Estimates, from a fitted model

Columns: ML-estimated band gap [eV]; ML-estimated θ_D [K]
SiHg2S4 | 2.54 190
Mo0.3W0.7S2 | 2.05 270
CsGdCuSe3 | 1.65 180
rhombohedral Zn0.2Mg0.8CO3 [#167] | 6.47 620
Na2SnGeS4 | 2.42 240
ZnGa2Se3.1Te0.9 | 2.24 250
AlH3NF0.75Cl2.25 | 7.02 300
Sc6Pt2S8O5 | 1.46 340
TiIn2Ag2Se6 | 1.12 170
K(NiO)2 | 1.29 320
Fe0.6Ba0.4Au2S2 | 1.28 160
Cs2RbH2I | 4.16 130
MnAl2TeS3 | 3.25 280
HfSeS | 1.51 210
Ge0.71Sn0.29Te | 0.52 190
Zn2Te3S8 | 1.81 210
CsCr3Se5 | 0.86 230
As0.0801Ti0.939P0.0089O1.972 | 3.17 620
SnZr0.2Ti0.8Se3 | 0.69 200
SrZnGe0.9Zr0.1Se4 | 2.30 220
CsYSe2 | 3.16 220
La0.96Co0.06Fe0.94O3 | 2.02 460
TaI1.85F0.15Cl2 | 1.61 130
K0.8Rb0.2Ag3S2 | 1.33 180
orthorhombic Ho3InSe6 [#36] | 1.91 220
NiW0.99Se0.01O4 | 2.90 440
Li0.1Zn0.9Ge0.95Ga1.05N3 | 3.12 590
K3AgSn1.29Ge1.71Se8 | 1.83 160
Zr0.32Ti0.68S3 | 1.23 320
RbBaF3 | 9.91 240
RbEuH3 | 2.17 230
Ag2CdGeSe3S | 1.66 190